Machine-learning estimates, not calculations

{"compound": "c-indium oxide", "system": "Zr–Fe complex (Zr_In–Feᵢ)", "method": "surrogate HSE", "E_bind for EF at midgap (positive if bound) [eV]": -0.67}
{"compound": "gallium nitride", "system": "Be–Li complex (Beᵢ–Liᵢ)", "method": "surrogate HSE", "E_bind for neutral pair from neutral constituents (positive if bound) [eV]": -0.13}
{"compound": "La2O3", "space_group": "P-3m1", "system": "vanadium migration by the interstitial mechanism, hexagonal, charge 0", "method": "estimated HSE", "migration barrier [eV]": 1.28}
{"compound": "indium phosphide", "system": "diffusion of interstitial Ni, q=+2", "method": "ML-predicted HSE", "migration barrier [eV]": 1.05}